Ba2Ge3O8 (space group P2_1/c), at 300 K by ML-r²SCAN -> median heat-carrier MFP 10.1 nm
BaSr3V11O30 (space group Pmm2), at 300 K by ML-r2SCAN+U -> frequency ω at which the normalized cumulative κL reaches 90% 329 cm^-1
MgAg2CdPa2 (space group P2_1/m) by ML-r²SCAN -> real part ε1 of the complex permittivity for 633 nm light -9.9
ScAgGeTe3 (space group P2_1/m) by ML-r2SCAN+rVV10 -> average phonon frequency ⟨ω⟩ 110 cm^-1
Fm-3m Ni(100) on P4/nmm LaOBr(001) by ML-r2SCAN+rVV10 -> smallest cross-interface atomic separation 2.47 Å
LiGa2PSe2 (space group I-4m2) by ML-r2SCAN+rVV10 -> net spin moment 0.000 μB per atom
AlCe2 (space group I4/mmm) by ML-r²SCAN -> AU 0.78
MgHf2Zr6 (space group P-6m2) by ML-r²SCAN -> L* (CIELAB colour) 80.7